Estimates, from a fitted model

For each compound: ML-estimated bandgap [eV]; ML-estimated temperature of fusion [kelvins]
CsSn0.8Ge0.2Br3 = 1.88, 721
SbHg3S4Br = 2.27, 809
La3Mg6Cd4N8F5 = 2.60, 1574
SmCuGeSe4 = 1.52, 1148
YB2ClO4 = 6.51, 1450
In0.4Ga1.6FeSe4 = 1.56, 1218
PbF1.4Cl0.6 = 5.03, 921
CH20Li2O13 = 6.69, 463
Cd0.96Be0.04Te = 1.61, 1251
GaN0.91As0.09 = 2.51, 2016
Cs2AgBi0.37Sb0.63Br6 = 2.14, 807
monoclinic EuZnCo2O5 (P21/c) = 1.46, 1592
Si6Te10In = 1.23, 830
B8O = 3.18, 2405
Zr0.15Ti0.85PbO3 = 3.74, 1382
Rb2W3Se3O16 = 3.63, 1020
SiC0.8O0.2 = 3.00, 2305
monoclinic KLaSiS4 (P21) = 3.83, 1354
K2VRbS4 = 2.29, 1016
Sn2MoS5 = 1.00, 1098
Al0.06Ga1.94O3 = 5.03, 1909
In2S2Te = 1.98, 1130
monoclinic VAg7Se6 (Pc) = 0.66, 1027
B0.05Ga0.95As = 1.39, 1373